ML-r2SCAN gives the (001) surface plane of ordered CdZr$_{0.25}$Ti$_{0.75}$O$_{3}$ (P4/mmm, No. 123) (from the bulk band edges) an EA of 3.48 eV.
ML-r²SCAN shifted to the HSE06 gap gives Cs$_{4}$Li$_{2}$GdInF$_{12}$ (P2$_{1}$/c, No. 14) an α$_{dir}$(589 nm) of 0.0 per μm.
ML-r2SCAN gives Li$_{2}$MnUSe$_{4}$ (P2/m, No. 10) a K of 47 GPa.
ML-r²SCAN+rVV10 predicts that CaAl$_{2}$Te$_{2}$S$_{2}$ (P-1, No. 2) has a predicted change in the smallest direct energy gap per unit volumetric strain of 1.63 eV.
ML-DD-r²SCANH with spin-orbit coupling gives silver thioarsenate (Ag$_{3}$AsS$_{4}$) (P-43n, No. 218) a difference between the lowest direct and fundamental band gaps (E$_{dir}$ − E$_{g}$) in DD-r2SCANH of 0.002 eV.
ML-r²SCAN+rVV10 shifted to the HSE06 gap gives C$_{18}$H$_{12}$Bi$_{2}$S$_{2}$Co (P2$_{1}$/c, No. 14) a predicted absorption onset relative to the band gap of 0.149 eV.
ML-r2SCAN gives W5Cr4Fe (P4/mmm) a logarithmic volume derivative of the magnetic moment of 2.58.
ML-r2SCAN gives HfAl$_{6}$Fe$_{2}$Rh$_{11}$ (P4/mmm, No. 123) a Ranganathan–Ostoja-Starzewski anisotropy index of 0.063.
ML-HSE06 gives Ag$_{3}$TaSe$_{2}$S$_{2}$ (Cmm2, No. 35) a predicted direct band gap of 3.01 eV.
ML-r²SCAN+rVV10 gives amorphous Ge$_{28.7}$Ba$_{15.5}$O$_{21.8}$N$_{34.1}$ (remark: a learned potential made the glass) a mean nearest-neighbour bond distance of 2.354 Å.
ML-r²SCAN, against HSE06's band edges predicts that interstitial Au in Mg7Ga3Sb3S7 (Pmm2) has a depth of the defect's deepest level from the nearer band edge of 0.306 eV.
ML-r²SCAN+rVV10 gives ZnIrH (F-43m, No. 216) an atomic volume of 11.0 Å³/atom.
ML-r2SCAN predicts that YZr31N31H (P4mm) has a cohesive energy (E$_{coh}$) of 7.04 eV/atom.
ML-r²SCAN+rVV10 predicts that BeLa$_{2}$InN (P4/mmm, No. 123) has a product of bulk resistivity and mean free path (ρ$_{0λ}$) along the optimal axis of 28.0 ×10⁻¹⁶ Ω m².
ML-r²SCAN+U gives MnGe(P$_{2}$O$_{7}$)$_{2}$ (P1, No. 1) an isochoric specific heat capacity (298 K) of 0.641 J g⁻¹ K⁻¹.
ML-r2SCAN predicts that LaMgGe2Au6 (P63/mmc) has a root-mean-square Fermi velocity of 6.54 ×10⁵ m/s.
ML-r²SCAN+rVV10 predicts that RbTl$_{2}$In$_{3}$I$_{6}$ (P-1, No. 2) has an atomic volume of 41.7 Å³/atom.
ML-r2SCAN predicts that SrLa2In7Ga2Ag (I4/mmm) has a hyperbolic bandwidth of 0.000 eV.
ML-r²SCAN+rVV10 predicts that Gd$_{2}$AuBi$_{4}$ (P-4m2, No. 115) has a cohesive energy (E$_{coh}$) of 3.86 eV/atom.
ML-r2SCAN predicts that praseodymium stannate pyrochlore (at 300 K) has a κ$_{ph}$ with boundary scattering for 100 nm grains of 3.43 W/mK.
ML-r2SCAN predicts that Y$_{5}$PtAg$_{4}$ (P4/mmm, No. 123) has a ρ$_{0}$ × λ of 13.5 ×10⁻¹⁶ Ω m².
ML-r2SCAN predicts that Sc2CuTiO6 (P-1) has a predicted direct band gap of 1.30 eV.
ML-r2SCAN predicts that V$_{2}$RuB$_{2}$ (P4/mbm, No. 127) has a lowest plasma frequency ω$_{p}$ of 3.55 eV.